Estimates, from a fitted model

% Cs$_{2}$B$_{2}$O$_{7}$: ML-estimated transverse sound velocity = 1.37 km/s
% Fe$_{2}$SiAu$_{2}$: ML-estimated shear modulus μ = 58 GPa
% SmCo0.8Ni0.2O2.982: ML-estimated heat of formation = -2.6 eV/atom
% Al$_{0.86}$Co$_{0.14}$N: ML-estimated band gap = 3.7 eV